ML estimates for known or invented materials (not simulated directly):

ML-r²SCAN shifted to the HSE06 gap run on Y3In3Sb2O14 (C2/m) finished: Abbe number = 35.9
ML-r²SCAN run on AuCaF5 (P-1, triclinic) finished: ionic permittivity = 2.50
ML-r²SCAN run on GaCuSc (Cmcm, orthorhombic) finished: largest atomic moment = 0.157 μB
ML-r²SCAN run on Al4Cu2Rh (Cmmm, orthorhombic) finished: permittivity at 633 nm (ε2) = 17.4